Learned estimates of DFT results for real and hypothetical materials (not first-principles results):

We ran ML-r²SCAN on a (110)-oriented Cd$_{3}$CuSe$_{4}$ surface (P$\bar{4}$3m) and found that its surface energy is 0.38 J m⁻².
We ran ML-HSE06 on a-Si–Ti–Y–Al–O–N (28 at.% Si, 2.8 at.% Ti, 2.5 at.% Y, 2.1 at.% Al, 56.9 at.% O and 7.8 at.% N) (remark: a learned potential made the glass) and found that its predicted electronic band gap taking tail states into account is 3.85 eV.